# Surrogate-model predictions

Calculations on cubic RhCa (space group Pm-3m) with ML-DFT (r2SCAN) yield an electrical resistivity at 300 K of 7.1 micro-ohm cm.
With ML-r2SCAN+rVV10, we obtain for the MgO (100)/orthorhombic CsPbBr3 (010) interface, coincidence cell 2 (remark: this method failed a lab check) a work of separation W_sep of 0.37 J m⁻².